Rough figures, taken from calculations and perturbed at random

We ran approximate HSE06 on the Mg_Si substitutional defect next to the F-on-O substitution in α-quartz SiO2 (remark: the host may rearrange around F_O–Mg_Si(+1); the host may rearrange around Mg_Si(0)) and found that its energy gain upon F_O(+1) + Mg_Si(0) → F_O–Mg_Si(+1) is 2.22 eV.

We ran approximate HSE06 on the nearest-neighbour configuration of C at a site normally held by O and a single Ba atom replacing Hf in monoclinic HfO2 (remark: Ba_Hf–C_O(-2) has rearranged away from the named sites; the host may rearrange around Ba_Hf–C_O(-2)) and found that its -2/-4 level relative to the VBM is 4.72 eV.

We ran approximate HSE06 on a nearest-neighbor pair of an Y_Ti substitution and N at an O site in anatase TiO2 (remark: N_O–Y_Ti(+6) may not be converged; the host may rearrange around N_O–Y_Ti(+6); the host may rearrange around N_O(+7); N_O(+7) may not be converged; the host may rearrange around Y_Ti(+1)) and found that its binding energy with the Fermi level at the host's own trapped hole's level is -1.01 eV.

We ran approximate HSE06 on silicon at a hafnium site next to a tantalum atom occupying a hafnium site in HfZrO4 (Pc) (an ordered alloy) (remark: some electrons of Si_Hf–Ta_Hf(-2) may be the host's own) and found that its -1/-2 charge-state transition energy above the VBM is 5.16 eV.

We ran approximate r2SCAN on Mg substituting Al and migrating via a Al vacancy in the -4 charge state in α-Al2O3 (remark: 1 of the search's elastic bands or relaxations gave no result, which could hide a lower path; The guest and the vacancy have formal charges of one sign, so they may repel, and be kept together only by the definition) and found that its migration barrier (within the (0 0 1) plane) is 2.81 eV.

When Ca migration by the vacancy mechanism in BeO (P63mc) (wurtzite, on Be's site, paired with a vacancy of Be, charge -2) is calculated with approximate HSE06, the long-range migration barrier (within the (0 0 1) plane) is 2.58 eV.

We ran approximate HSE on a complex of a vanadium-for-Si substitution and a Ga-for-Si substitution in 4H-carborundum and found that its transition level above valence band (0/-1) is 0.98 eV.

We ran approximate HSE06 on substitutional Bi on the Si site in the first coordination shell of Au substituting for Si in diamond cubic Si and found that its +1/0 ionization level above the VBM is 0.22 eV.